Properties predicted by machine learning for real and hypothetical materials (not first-principles results).

At the ML-HSE06 level, C incorporated on the Te sublattice in cubic Au3NbTe4 [#215] (remark: further charges may be stable) shows an acceptor ionization energy (0/-) of 0.30 eV.
According to ML-HSE06, W incorporated on the Ta sublattice in triclinic Bi4Ta2O11 [#2] (remark: further charges may be stable) has an acceptor ionization energy (0/-) of 3.36 eV.
According to ML-r2SCAN with HSE06 band edges, Ni on In's site in InAlN2 [Pna21] (remark: further charges may be stable) has an acceptor ionization energy (0/-) of 2.02 eV.
According to ML-HSE06, As incorporated on the N sublattice in hexagonal boron nitride [#194] (remark: further charges may be stable) has an acceptor ionization energy (0/-) of 4.88 eV.
At the ML-HSE06 level, Mg incorporated on the Sc sublattice in hexagonal ScAlO2 [#194] (remark: further charges may be stable) shows an acceptor ionization energy (0/-) of 0.08 eV.
According to ML-HSE06, Cu incorporated on the Be sublattice in tetragonal MgBe2N2 [#140] (remark: further charges may be stable) has an acceptor ionization energy (0/-) of 1.72 eV.
At the ML-HSE06 level, N on O's site in SrCa5O6 [C2/m] (remark: further charges may be stable) shows an acceptor ionization energy (0/-) of 2.51 eV.
According to ML-r2SCAN with HSE06 band edges, Pu on B's site in BaZn(BO3)F [P-6] (remark: further charges may be stable) has an acceptor ionization energy (0/-) of 4.51 eV.
At the ML-HSE06 level, C on P's site in ZnGeP2 [I-42d] (remark: further charges may be stable) shows an acceptor ionization energy (0/-) of 0.02 eV.
At the ML-r2SCAN with HSE06 band edges level, In on S's site in Tm3InSe2S4 [P42/m] (remark: further charges may be stable; 4f levels left out) shows an acceptor ionization energy (0/-) of 1.97 eV.
According to ML-HSE06, Li incorporated on the Zn sublattice in tetragonal CuZn2YS4 [#121] (remark: further charges may be stable) has an acceptor ionization energy (0/-) of 0.26 eV.
According to ML-HSE06, Zr incorporated on the Lu sublattice in Lu3Ga5O12 garnet (remark: further charges may be stable) has an acceptor ionization energy (0/-) of 5.48 eV.
According to ML-HSE06, Ni on Cu's site in YCuSe2 [C2/m] (remark: further charges may be stable) has an acceptor ionization energy (0/-) of 1.42 eV.
At the ML-DD-RSH-CAM level, a Te vacancy in monoclinic Na2Tm2B2TeO10 [#14] (remark: further charges may be stable; 4f levels left out) shows an acceptor ionization energy (0/-) of 3.43 eV.
According to ML-DD-RSH-CAM, La on the Zr site in rhombohedral La2ZrO5 [#166] (remark: further charges may be stable) has an acceptor ionization energy (0/-) of 1.76 eV.
According to ML-HSE06, Ge vacancy in SrGe2O5 [P-1] (remark: further charges may be stable) has an acceptor ionization energy (0/-) of 2.23 eV.
According to ML-r2SCAN with HSE06 band edges, Si on the Li site in tetragonal lithium calcium silicate [#121] (remark: further charges may be stable) has an acceptor ionization energy (0/-) of 5.87 eV.
According to ML-r2SCAN+rVV10 with HSE06 band edges, Te incorporated on the I sublattice in monoclinic Sr3S4I2 [#15] (remark: further charges may be stable) has an acceptor ionization energy (0/-) of 0.97 eV.
According to ML-r2SCAN+rVV10 with HSE06 band edges, Se on Cd's site in CdBeSe2 [P-4m2] (remark: further charges may be stable) has an acceptor ionization energy (0/-) of 1.72 eV.
According to ML-DD-RSH-CAM, W vacancy in Bi4WSi5O18 [Aem2] (remark: further charges may be stable) has an acceptor ionization energy (0/-) of 1.64 eV.
According to ML-DD-RSH-CAM, Au incorporated on the Zn sublattice in tetragonal BeZnGe2As4 [#82] (remark: further charges may be stable) has an acceptor ionization energy (0/-) of 0.34 eV.
According to ML-HSE06, C incorporated on the Sb sublattice in half-Heusler TbPtSb (remark: further charges may be stable; 4f levels left out) has an acceptor ionization energy (0/-) of 0.02 eV.
At the ML-HSE06 level, As on Se's site in Cu2SiSeS2 [Imm2] (remark: further charges may be stable) shows an acceptor ionization energy (0/-) of 0.57 eV.
According to ML-r2SCAN+rVV10 with HSE06 band edges, S on In's site in MnInAlS4 [I-4] (remark: further charges may be stable) has an acceptor ionization energy (0/-) of 1.47 eV.
According to ML-DD-RSH-CAM, H in an interstitial position in monoclinic Bi2Sn4O11 [#15] (remark: further charges may be stable) has an acceptor ionization energy (0/-) of 4.58 eV.
According to ML-r²SCAN, Zn incorporated on the Si sublattice in trigonal silica [#154] (remark: further charges may be stable) has an acceptor ionization energy (0/-) of 2.46 eV.
At the ML-r2SCAN with HSE06 band edges level, K incorporated on the Ba sublattice in rhombohedral Ba3Ga4O9 [#166] (remark: further charges may be stable) shows an acceptor ionization energy (0/-) of 1.01 eV.
According to ML-DD-RSH-CAM, Hf vacancy in HfNb2O7 [C2/c] (remark: further charges may be stable) has an acceptor ionization energy (0/-) of 2.43 eV.
At the ML-r2SCAN with HSE06 band edges level, Se incorporated on the S sublattice in monoclinic RbBS3 [#14] (remark: further charges may be stable) shows an acceptor ionization energy (0/-) of 2.87 eV.
According to ML-r2SCAN with HSE06 band edges, Y on the Se site in monoclinic YAg2SbSe4 [#10] (remark: further charges may be stable) has an acceptor ionization energy (0/-) of 0.44 eV.
At the ML-r2SCAN with HSE06 band edges level, a K vacancy in triclinic K14Sr2Cu4WO14 [#2] (remark: further charges may be stable) shows an acceptor ionization energy (0/-) of 0.96 eV.
According to ML-r2SCAN with HSE06 band edges, Mg on In's site in In3AlO6 [R-3] (remark: further charges may be stable) has an acceptor ionization energy (0/-) of 1.08 eV.